A fitted model's guesses for real and hypothetical materials (not simulated directly).

amorphous Ta58Ti32Sr10 oxide
functional: ML-DFT-r2SCAN
remark: a learned potential made the glass
static dielectric constant: 21.3

glassy Si0.82B0.1Al0.08O1.535N0.25
functional: ML-DFT-r2SCAN
remark: a learned potential made the glass
static dielectric constant: 4.41

amorphous Sn41Zn33Si26 oxide
functional: ML-DFT-r2SCAN
remark: a learned potential made the glass
static dielectric constant: 11.2

melt-quenched amorphous LaAlHfON (23.7 at.% La, 13.4 at.% Al, 6 at.% Hf, 35.3 at.% O and 21.6 at.% N)
functional: ML-DFT-r2SCAN
remark: a learned potential made the glass
static dielectric constant: 22.1

amorphous Al84Ni16 oxide
functional: ML-DFT-r2SCAN
remark: a learned potential made the glass
static dielectric constant: 9.1

glassy (TiO2)0.44(ZrO2)0.38(HfO2)0.18
functional: ML-DFT-r2SCAN
remark: a learned potential made the glass
static dielectric constant: 25.1

amorphous Al45Hf26Y23Co6 oxynitride with 60% N
functional: ML-DFT-r2SCAN
remark: a learned potential made the glass
static dielectric constant: 17.0

glassy Ge46Te46S8 (at.%)
functional: ML-DFT-r2SCAN
remark: a learned potential made the glass
static dielectric constant: 29.6

glassy (ZrO2)0.639(Y2O3)0.184(Al2O3)0.177
functional: ML-DFT-r2SCAN
remark: a learned potential made the glass
static dielectric constant: 18.7

glassy (HfO2)0.822(Ta2O5)0.111(ZrO2)0.067
functional: ML-DFT-r2SCAN
remark: a learned potential made the glass
static dielectric constant: 19.6

glassy Al0.42Ba0.34Sc0.19Sr0.05O1.083N0.148
functional: ML-DFT-r2SCAN
remark: a learned potential made the glass
static dielectric constant: 13.4

amorphous Co93Ga7 oxide
functional: ML-DFT-r2SCAN
remark: a learned potential made the glass
static dielectric constant: 13.3

amorphous Ga48Ge38W14 oxide
functional: ML-DFT-r2SCAN
remark: a learned potential made the glass
static dielectric constant: 8.6

amorphous Zn65Al25Zr10 oxide
functional: ML-DFT-r2SCAN
remark: a learned potential made the glass
static dielectric constant: 12.6

amorphous Al40Ti35Hf25 oxide
functional: ML-DFT-r2SCAN
remark: a learned potential made the glass
static dielectric constant: 17.2

glassy (HfO2)0.594(La2O3)0.181(Al2O3)0.11(SiO2)0.116
functional: ML-DFT-r2SCAN
remark: a learned potential made the glass
static dielectric constant: 17.6

amorphous Sn34Se41Te25
functional: ML-DFT-r2SCAN
remark: a learned potential made the glass
static dielectric constant: 29.0

glassy (HfO2)0.44(TiO2)0.34(ZrO2)0.22
functional: ML-DFT-r2SCAN
remark: a learned potential made the glass
static dielectric constant: 23.0

amorphous Si61Zr30Li9 oxide
functional: ML-DFT-r2SCAN
remark: a learned potential made the glass
static dielectric constant: 7.7

amorphous Ta60Fe32Ti8 oxide
functional: ML-DFT-r2SCAN
remark: a learned potential made the glass
static dielectric constant: 18.6

glassy (In2O3)0.515(WO3)0.258(SrO)0.227
functional: ML-DFT-r2SCAN
remark: a learned potential made the glass
static dielectric constant: 16.3

amorphous Si75B19Sr6 oxide
functional: ML-DFT-r2SCAN
remark: a learned potential made the glass
static dielectric constant: 4.38

glassy (HfO2)0.511(TiO2)0.352(Al2O3)0.136
functional: ML-DFT-r2SCAN
remark: a learned potential made the glass
static dielectric constant: 18.9

glassy Si0.67Al0.33O0.485N0.9
functional: ML-DFT-r2SCAN
remark: a learned potential made the glass
static dielectric constant: 8.3